Estimated by a model fitted to DFT

3C-Ag (100) on cubic LuNiSb (100) was studied in ML-estimated r²SCAN+rVV10 (remark: this method failed a lab check: work of separation), where its work of separation equals 1.81 J/m².

tetragonal Hf3Ge2 (110) on hexagonal Tc (10-11) was studied in ML-estimated r²SCAN+rVV10, where its work of separation equals 5.05 J/m².

B2O3 (01−11) with a Sr (111) overlayer was studied in ML-estimated r²SCAN+rVV10 (remark: this method failed a lab check: a work of adhesion's change between two substrates), where its work of separation equals 0.54 J/m².

Within ML-estimated r²SCAN+rVV10, Pm-3m HfRu(110) on P63/mmc BN(0001) (remark: this method failed a lab check: work of separation) is found to have a work of separation of 0.69 J/m².

Within ML-estimated r²SCAN+rVV10, Pnma HfSi(001) on P63/mmc V2AlC(0001) is found to have a work of separation of 4.12 J/m².

Within ML-estimated r²SCAN+rVV10, hexagonal NbAu2 (10-10) on TiO2 (110) [P4_2/mnm] (remark: this method failed a lab check: work of separation) is found to have a work of separation of 2.48 J/m².

Within ML-estimated r²SCAN+rVV10, hcp Er (0001) on trigonal CuScS2 (11-20) (remark: this method failed a lab check: work of separation) is found to have a work of separation of 2.33 J/m².

BaO-terminated BaTiO3 (001) with a Sc (0001) overlayer was studied in ML-estimated r²SCAN+rVV10 (remark: this method failed a lab check: a work of adhesion's change between two substrates), where its work of separation equals 1.35 J/m².

hexagonal NbSe2 (0001) on tetragonal TiAl3 (001) was studied in ML-estimated r²SCAN+rVV10, where its work of separation equals 2 J/m².

cubic LaRh2 (111) on B2 YbIn (111) was studied in ML-estimated r²SCAN+rVV10, where its work of separation equals 2.62 J/m².

Within ML-estimated r²SCAN+rVV10, B35 CoSn (0001) on rhombohedral NaScO2 (0001) (remark: this method failed a lab check: work of separation) is found to have a work of separation of 0.69 J/m².

tetragonal Mo2N (001) on cubic YPt3 (100) was studied in ML-estimated r²SCAN+rVV10, where its work of separation equals 4.14 J/m².

pyrite-type PdSb2 (111) on cubic TiIr3 (111) was studied in ML-estimated r²SCAN+rVV10, where its work of separation equals 3 J/m².

Al-terminated LiAlO2 (101) with a Hf (0001) overlayer was studied in ML-estimated r²SCAN+rVV10 (remark: this method failed a lab check: a work of adhesion's change between two substrates), where its work of separation equals 2.36 J/m².

Within ML-estimated r²SCAN+rVV10, I4/mmm In(110) on Fm-3m HfC(100) is found to have a work of separation of 1.58 J/m².

tetragonal AgAlSe2 (103) on layered LiNbO2 (0001) was studied in ML-estimated r²SCAN+rVV10, where its work of separation equals 0.62 J/m².